Calculated results with some random noise added

{"compound": "HfO2", "space_group": "Pca21", "system": "Sc on Hf's site next to a vacancy of O", "method": "approximate HSE06", "charge-conserving binding energy for Sc_Hf(-1) + v_O(-2) → Sc_Hf–v_O(-3) [eV]": 0.07}